formula	functional	remark	formation energy [eV/atom]
amorphous Ba oxide	ML-r2SCAN+rVV10	a learned potential made the glass	-2.7